# Predictions of a model fitted to DFT for possibly hypothetical materials (not first-principles results)

1. non-crystalline Ge-Ga-Se-Te (30 at.% Ga, 20 at.% Se and 12 at.% Te, balance Ge): ML-r²SCAN+rVV10 (remark: a learned potential made the glass) formation energy relative to the pure elements -0.16 eV atom⁻¹
2. HfB2 in contact with CdTe(001): ML-r²SCAN interfacial energy 1.87 J/m^2